Formula & Method & Remark & Electron barrier height [eV] \\
\hline
single-layer Sb2Te3 supported on AuIn2(111) & ML-r2SCAN+rVV10 with HSE06 band edges & this method failed a lab check & -0.2 \\
single-layer HfS2 supported on RuAl(110) & ML-r2SCAN+rVV10 with HSE06 band edges & this method failed a lab check & 0.5 \\
monolayer SnS on AuIn2(111) & ML-r2SCAN+rVV10 with HSE06 band edges & this method failed a lab check & 0.8 \\
single-layer GaSe supported on ZrSiSe & ML-r2SCAN+rVV10 with HSE06 band edges & this method failed a lab check & 1.6 \\